Compound, Symmetry, Theory, Result
hexagonal ZnIr2Cu3Y3, P-62m, ML-r2SCAN meta-GGA, "ε″ (interband, 2 eV) 19.7"
monoclinic WSi2O6, C2/c, ML-r2SCAN+U, estimated E_g (direct) 1.78 eV
orthorhombic In6Cu6Rh, Immm, ML-r2SCAN meta-GGA, "ε″ (interband, 5 eV) 6.53"
Cs2Rb4La3In3Te12, P1, ML-r2SCAN+rVV10, effective hole mass for density of states calculations 2.16 mₑ